Machine-learning estimates, not calculations

Pt3Sn(111) on Nb2C(01−11) (anti-CdI2 structure) was studied in ML-predicted r2SCAN+rVV10 (remark: this method has passed no lab check, and failed one on pairs that react), where its interfacial work of separation equals 3.46 J/m2.

Within ML-predicted r2SCAN+rVV10, the Ni(111)/NiSi₂(111) (fluorite type) interface (remark: this method has passed no lab check, and failed one on pairs that react) is found to have an interfacial work of separation of 3.99 J/m2.

Fm-3m BaSe(100) on I-42d SiO2(001) was studied in ML-predicted r2SCAN+rVV10, where its interfacial work of separation equals 1.98 J/m2.

Within ML-predicted r2SCAN+rVV10, Bi₂Ir₂O₇(111) (Fd3̄m)/Os(0001) (P6₃/mmc) is found to have an interfacial work of separation of 3.21 J/m2.